# Surrogate-model predictions

Mg2CdSe3 (Cc), interstitial H, in the growth that favours it most | ML-r2SCAN+rVV10 with HSE06 band edges (remark: further charges may be stable) | E_form (E_F at midgap): 1.83 eV
Cu2S6SeSiTe2Zn (P-1, no. 2), hydrogen interstitial defect | an ML model of the study of a defect (r2SCAN+rVV10, against HSE06's band edges) (remark: further charges may be stable) | mid-gap defect formation energy in the most favourable chemical-potential limit: 1.10 eV
1:2 ordered perovskite barium magnesium niobium oxide, magnesium on the barium site, in the growth that favours it most | ML-r2SCAN with HSE06 band edges (remark: further charges may be stable) | E_form (E_F at midgap): 1.85 eV
Ba3In2O9W (P-3m1, no. 164), barium on the oxygen site, in the growth that favours it most | ML-r2SCAN with HSE06 band edges (remark: further charges may be stable) | E_form (E_F at midgap): 4.35 eV
GeAs4Se7 (P-3m1), As vacancy, in the growth that favours it most | ML-r2SCAN+rVV10 with HSE06 band edges (remark: further charges may be stable) | E_form (E_F at midgap): -0.65 eV
GeS2 (P21/c), Sb on Ge's site, in the growth that favours it most | ML-r2SCAN+rVV10 with HSE06 band edges (remark: further charges may be stable) | E_form (E_F at midgap): 1.17 eV
rhombohedral dysprosium oxide fluoride, substitutional iron on the dysprosium site, in the growth that favours it most | ML-r2SCAN with HSE06 band edges (remark: further charges may be stable) | E_form (E_F at midgap): 1.50 eV
AgGaTeSe (I212121), interstitial H | an ML model of the study of a defect (r2SCAN+rVV10, against HSE06's band edges) (remark: further charges may be stable) | mid-gap defect formation energy in the most favourable chemical-potential limit: 1.63 eV
BeP2 (Pna21), O on P's site, in the growth that favours it most | ML-r2SCAN with HSE06 band edges (remark: further charges may be stable) | E_form (E_F at midgap): 3.41 eV
GaO5SrTa (C2/c, no. 15), substitutional zinc on the gallium site, in the growth that favours it most | ML-r2SCAN with HSE06 band edges (remark: further charges may be stable) | E_form (E_F at midgap): 0.53 eV
CaSc2Te4 (Pnma, no. 62), substitutional arsenic on the tellurium site, in the growth that favours it most | ML-r2SCAN+rVV10 with HSE06 band edges (remark: further charges may be stable) | E_form (E_F at midgap): 0.57 eV
Ba4ZrS6 (R-3c), La on Ba's site | an ML model of the study of a defect (r2SCAN, against HSE06's band edges, with one trapped carrier's self-interaction removed) (remark: further charges may be stable) | mid-gap defect formation energy in the most favourable chemical-potential limit: -0.71 eV
ScInSe2 (R-3m), Sr on Sc's site | an ML model of the study of a defect (r2SCAN+rVV10, against HSE06's band edges) (remark: further charges may be stable) | mid-gap defect formation energy in the most favourable chemical-potential limit: 0.19 eV
Ag3Se2TaTe2 (Cmm2, no. 35), native tellurium interstitial, in the growth that favours it most | ML-r2SCAN+rVV10 with HSE06 band edges (remark: further charges may be stable) | E_form (E_F at midgap): 1.61 eV
B5CaLiO9 (P2_1/c, no. 14), calcium on the lithium site, in the growth that favours it most | ML-r2SCAN with HSE06 band edges (remark: further charges may be stable) | E_form (E_F at midgap): 0.85 eV
CuRbS3U (Cmcm, no. 63), substitutional nickel on the copper site, in the growth that favours it most | ML-r2SCAN with HSE06 band edges (remark: further charges may be stable) | E_form (E_F at midgap): 0.43 eV
zinc gallium sulfide (I-4, no. 82), substitutional lithium on the zinc site, in the growth that favours it most | ML-r2SCAN with HSE06 band edges (remark: further charges may be stable) | E_form (E_F at midgap): 0.09 eV
CdHfLi2S2Se2 (C2, no. 5), substitutional samarium on the cadmium site, in the growth that favours it most | ML-r2SCAN with HSE06 band edges (remark: further charges may be stable) | E_form (E_F at midgap): 0.81 eV
As4GeZn2 (Pnma, no. 62), sulfur interstitial defect | an ML model of the study of a defect (r2SCAN+rVV10, against HSE06's band edges) (remark: further charges may be stable) | mid-gap defect formation energy in the most favourable chemical-potential limit: 2.16 eV
CaCu2Se4Sn (I-42m, no. 121), calcium on the copper site, in the growth that favours it most | ML-r2SCAN+rVV10 with HSE06 band edges (remark: further charges may be stable) | E_form (E_F at midgap): 1.17 eV
Ca2Al2O5 (Ima2), interstitial O, in the growth that favours it most | ML-r2SCAN with HSE06 band edges (remark: further charges may be stable) | E_form (E_F at midgap): 0.11 eV
SSeZn2 (P-42c, no. 112), zinc on the selenium site, in the growth that favours it most | ML-r2SCAN+rVV10 with HSE06 band edges (remark: further charges may be stable) | E_form (E_F at midgap): 2.56 eV
Sr5Mg10Pt6O27 (R3m), interstitial O, in the growth that favours it most | ML-r2SCAN with HSE06 band edges (remark: further charges may be stable) | E_form (E_F at midgap): 1.57 eV
Cu2O14Sr9Zn4 (C2/m, no. 12), hydrogen interstitial defect, in the growth that favours it most | ML-r2SCAN with HSE06 band edges (remark: further charges may be stable) | E_form (E_F at midgap): 0.84 eV